CaAl3 (P63/mmc); ML-DFT-r2SCAN; absorption of a small sphere in water (400 to 700 nm): 12 μm²/μm³
GaSbTe2 (P-42m, tetragonal); ML-r²SCAN+rVV10; absorption of a small sphere in water (400 to 700 nm): 12 μm²/μm³
Ca3Pd4Sb4 (Pmmm, orthorhombic); ML-r²SCAN+rVV10; absorption of a small sphere in water (400 to 700 nm): 17 μm²/μm³
ordered Hf0.5Zr1.5ScSi2 (Amm2, orthorhombic); ML-DFT-r2SCAN; absorption of a small sphere in water (400 to 700 nm): 14 μm²/μm³
CaYZn2 (P4/mmm, tetragonal); ML-DFT-r2SCAN; absorption of a small sphere in water (400 to 700 nm): 20 μm²/μm³
PdSTh3 (Cmcm, orthorhombic); ML-DFT-r2SCAN; absorption of a small sphere in water (400 to 700 nm): 22 μm²/μm³
cubic Laves phase Al2Yb; ML-DFT-r2SCAN; absorption of a small sphere in water (400 to 700 nm): 14 μm²/μm³
Ir2LaP2 (P4/nmm, tetragonal); ML-DFT-r2SCAN; absorption of a small sphere in water (400 to 700 nm): 13 μm²/μm³
Tm2Rh2In3 (C2/m); ML-DFT-r2SCAN; absorption of a small sphere in water (400 to 700 nm): 17 μm²/μm³
In3La6Mg20 (R-3m, rhombohedral); ML-DFT-r2SCAN; absorption of a small sphere in water (400 to 700 nm): 18 μm²/μm³
GaPtSi2 (Cmce, orthorhombic); ML-DFT-r2SCAN; absorption of a small sphere in water (400 to 700 nm): 10 μm²/μm³
FeNiPd4Y14 (P21/c, monoclinic); ML-DFT-r2SCAN; absorption of a small sphere in water (400 to 700 nm): 20 μm²/μm³
InTi5 (P-62m, hexagonal); ML-DFT-r2SCAN; absorption of a small sphere in water (400 to 700 nm): 14 μm²/μm³
Al4PdRhSc2 (Amm2, orthorhombic); ML-DFT-r2SCAN; absorption of a small sphere in water (400 to 700 nm): 19 μm²/μm³
Ag14Au21Cu9Li (Immm, orthorhombic); ML-DFT-r2SCAN; absorption of a small sphere in water (400 to 700 nm): 34 μm²/μm³
CLa2Se (R-3m, rhombohedral); ML-DFT-r2SCAN; absorption of a small sphere in water (400 to 700 nm): 10 μm²/μm³
Ga2MoTa2 (P4/mbm, tetragonal); ML-DFT-r2SCAN; absorption of a small sphere in water (400 to 700 nm): 11 μm²/μm³
Ni2GaSn (Pmmn); ML-DFT-r2SCAN; absorption of a small sphere in water (400 to 700 nm): 20 μm²/μm³
AsLa5Sn3 (P63/mcm, hexagonal); ML-DFT-r2SCAN; absorption of a small sphere in water (400 to 700 nm): 15 μm²/μm³
Y8ZrAlGa3Ge3 (C2/m); ML-DFT-r2SCAN; absorption of a small sphere in water (400 to 700 nm): 17 μm²/μm³
Fe2NiRh2 (P-6, hexagonal); ML-DFT-r2SCAN; absorption of a small sphere in water (400 to 700 nm): 10 μm²/μm³
In2MgNi (Cmcm, orthorhombic); ML-DFT-r2SCAN; absorption of a small sphere in water (400 to 700 nm): 11 μm²/μm³
AuInNa4O (Cmcm, orthorhombic); ML-DFT-r2SCAN; absorption of a small sphere in water (400 to 700 nm): 42 μm²/μm³
Bi2CHf2O10Ti6 (P21/m, monoclinic); ML-DFT-r2SCAN; absorption of a small sphere in water (400 to 700 nm): 21 μm²/μm³